Q: What does ML-r2SCAN+rVV10 give for Ge$_{18}$Te$_{63}$Se$_{19}$ glass (remark: a learned potential made the glass)?
A: The Young's modulus is 18 GPa.

Task: estimate the ML-r2SCAN+rVV10 result for 36.2Al$_2$O$_3$-46.2SnO$_2$-17.7In$_2$O$_3$ glass (mol%) (remark: a learned potential made the glass).
Answer: Young's modulus 136 GPa

Q: What does ML-DFT-r2SCAN give for amorphous Fe35B39Co26 (remark: a learned potential made the glass; the modulus is about 15% above a fully relaxed glass's)?
A: The Young's modulus is 222 GPa.

Q: What does ML-r2SCAN+rVV10 give for As$_{18}$Ta$_5$S$_{77}$ glass (remark: a learned potential made the glass)?
A: The Young's modulus is 13 GPa.

Task: estimate the ML-r2SCAN+rVV10 result for 60.4La$_2$O$_3$-19.8Al$_2$O$_3$-19.8TiO$_2$ glass (mol%) (remark: a learned potential made the glass).
Answer: Young's modulus 87 GPa

Task: estimate the ML-r2SCAN+rVV10 result for amorphous Sb23Ge3Te74 (remark: a learned potential made the glass).
Answer: Young's modulus 21 GPa

Q: What does ML-r2SCAN+rVV10 give for Hf$_{0.45}$Ga$_{0.29}$Al$_{0.26}$O$_{1.386}$N$_{0.226}$ glass (remark: a learned potential made the glass)?
A: The Young's modulus is 145 GPa.

Q: What does ML-r2SCAN+rVV10 give for amorphous B58Si35Ti7 oxide (remark: a learned potential made the glass)?
A: The Young's modulus is 37 GPa.

Q: What does ML-r2SCAN+rVV10 give for amorphous Sn46Zn20In18Al16 oxide (remark: a learned potential made the glass)?
A: The Young's modulus is 123 GPa.

Task: estimate the ML-r2SCAN+rVV10 result for 62Ta$_2$O$_5$-38Bi$_2$O$_3$ glass (mol%) (remark: a learned potential made the glass).
Answer: Young's modulus 72 GPa

Task: estimate the ML-r2SCAN+rVV10 result for 70.9B$_2$O$_3$-29.1HfO$_2$ glass (mol%) (remark: a learned potential made the glass).
Answer: Young's modulus 48 GPa

Q: What does ML-r2SCAN+rVV10 give for Si$_{0.66}$B$_{0.34}$O$_{1.177}$N$_{0.435}$ glass (remark: a learned potential made the glass)?
A: The Young's modulus is 82 GPa.

Task: estimate the ML-r2SCAN+rVV10 result for 86.5SiO$_2$-8.1Al$_2$O$_3$-5.4CaO glass (mol%) (remark: a learned potential made the glass).
Answer: Young's modulus 71 GPa

Q: What does ML-r2SCAN+rVV10 give for 26.6Al$_2$O$_3$-46.8SiO$_2$-26.6GeO$_2$ glass (mol%) (remark: a learned potential made the glass)?
A: The Young's modulus is 81 GPa.

Q: What does ML-r2SCAN+rVV10 give for Si$_{22}$S$_{78}$ glass (remark: a learned potential made the glass)?
A: The Young's modulus is 11 GPa.

Q: What does ML-r2SCAN+rVV10 give for amorphous In65Cr17Zn9Sn9 oxide (remark: a learned potential made the glass)?
A: The Young's modulus is 103 GPa.